compound & space group & theory & shear modulus [GPa] \\
\hline
BaCoSi6 & P4/mmm, #123 & ML-DFT (r2SCAN) & 65 \\
S2IrPdAl4 & C2/m, #12 & ML-DFT (r2SCAN) & 46 \\
ScNbCo4Al2 & P4/mmm & ML-DFT (r2SCAN) & 104 \\
Cs2La2Ti3O10 & I4/mmm, #139 & ML-r²SCAN+U & 46 \\